Learned estimates of DFT results for real and hypothetical materials (not first-principles results):

formula, symmetry, system, method, remark, result
MgZr2CuSi6Rh, "Cmcm, no. 63", -, ML-r2SCAN meta-GGA, -, unscreened plasma frequency 3.3 eV
"Ga–Ge–Sb–S glass (11 at.% Ga, 22 at.% Ge, 23 at.% Sb and 44 at.% S)", -, -, ML-r2SCAN with HSE06's shift, a learned potential made the glass; this method failed a lab check, estimated Tauc gap 0.8 eV
InGaZnSnOx glass (In:Ga:Zn:Sn = 56:20:18:6), -, -, ML-r2SCAN+rVV10, a learned potential made the glass, Young's modulus (Y) 109 GPa
ScRh7, C2/m, (11-1) surface, ML-r2SCAN meta-GGA, -, work function 4.4 eV
SiYTiOx glass (Si:Y:Ti = 48:39:13), -, -, ML-r2SCAN+rVV10, a learned potential made the glass, Young's modulus (Y) 92 GPa
Sn5Se8, F-43m, (310) surface, ML-r2SCAN+rVV10, -, work function 4.9 eV
Be4SiBNO6, "Cm, no. 8", "(10-1) face, from the bulk band edges", ML-HSE06 hybrid DFT, -, ionisation energy 7.9 eV
NdSb (100) (Fm-3m)/InGaSb2 (100) (P-4m2) [zincblende (110)], -, -, ML-r2SCAN+rVV10, this method failed a lab check, W_sep 0.7 J/m²
CaAlNbO5, C2/c, "neutral Ca vacancy, Ca-rich", ML-r2SCAN meta-GGA, -, formation energy E_f 10.6 eV
crystalline YZrN2 on amorphous ZrO2, -, -, ML-r2SCAN meta-GGA, a learned potential made the glass, unrelaxed work of separation 2.6 J/m²
Cs2Mn3Se4, "Ibam, no. 72", -, ML-r2SCAN and r2SCAN+rVV10, -, ε∞ 4.7
amorphous Al42As31La22Ta5 oxide, -, -, ML-HSE06 hybrid DFT, a learned potential made the glass, estimated electronic band gap taking tail states into account 5.2 eV
TeBiOx glass (Te:Bi = 74:26), -, -, ML-r2SCAN+rVV10, a learned potential made the glass, formation energy E_f -1.2 eV per atom
lanthanum aluminum germanide (LaAlGe), "Cmcm, no. 63", -, ML-r2SCAN meta-GGA, -, electron-phonon resistivity at 300 K 30 μΩ cm
single-layer ZrS2 in contact with Sn (100), -, -, ML-r2SCAN+rVV10, -, unrelaxed work of separation W_sep 0.5 J/m²
"Zr–C–O–H glass (32 at.% Zr, 18 at.% C, 17 at.% O and 33 at.% H, 2.284 g/cm3)", -, -, ML-r2SCAN+rVV10, a learned potential made the glass, formation energy E_f -1.4 eV per atom
YPt2/Cd2SeTe (001) Schottky junction, -, -, ML-r2SCAN with HSE06 band edges, this method failed a lab check, electron barrier height -0.2 eV
ScCuZn, "Amm2, no. 38", (131) face, ML-r2SCAN meta-GGA, -, surface energy per unit area 1.5 J/m²
Au5Sn/ZnO (0001) Schottky junction, -, -, ML-r2SCAN with HSE06 band edges, this method failed a lab check, electron barrier height -0.1 eV
TmRh4Pd, F-43m, (110) surface, ML-r2SCAN meta-GGA, -, surface energy per unit area 2.1 J/m²
interface between crystalline MoZn and a-HfO2, -, -, ML-r2SCAN meta-GGA, a learned potential made the glass, unrelaxed work of separation 1.9 J/m²
CsZr2Cl9, P2/c, -, ML-HSE06 hybrid DFT, -, estimated energy band gap 4.7 eV
La2FeBiO6, P21/c, -, ML-r2SCAN meta-GGA, -, "directionally averaged lattice thermal conductivity κl at room temperature for a monoisotopic composition (Peierls–Boltzmann equation, r2SCAN) 2.3 W m⁻¹ K⁻¹"
Zr2AgIn, "P4/mmm, no. 123", -, ML-DFT (PBEsol), -, formation enthalpy -0.2 eV per atom
Ba3Al3N5, C2/c, -, ML-r2SCAN meta-GGA, -, static dielectric constant κ 22
LaLuO3/BaTiO3 on SrSnO3(001), -, -, an ML model of a dielectric-dependent hybrid + spin-orbit coupling, this method failed a lab check, conduction band offset ΔEc (positive if lower in LaLuO3) -3.6 eV
Sr3SiO5 (100) (P4/ncc)/AlN (10-10) (P63mc), -, -, ML-r2SCAN+rVV10, this method failed a lab check, W_sep 1.5 J/m²
GaZrLiOx glass (Ga:Zr:Li = 73:18:9), -, -, ML-r2SCAN+rVV10, a learned potential made the glass, mass per unit volume 5.1 g/cm^3
CsCuNpO3, Cmcm, -, ML-HSE06 hybrid DFT, -, ε∞ 4.0
"InAs0.75P0.25–AlP0.0625Sb0.9375 heterointerface, pseudomorphic on InAs(001)", -, -, ML-HSE06 + spin-orbit coupling, this method failed a lab check, conduction band offset ΔEc (positive if lower in InAs0.75P0.25) 1.2 eV
Ac (110) (Fm-3m)/PdS2 (001) (Pbca), -, -, ML-r2SCAN+rVV10, this method failed a lab check, W_sep 2.6 J/m²
Cu3MgScSe4, P-43m, at 300 K, ML-r2SCAN meta-GGA, -, lattice contribution to thermal conductivity in the isotopically pure limit 2.4 W m⁻¹ K⁻¹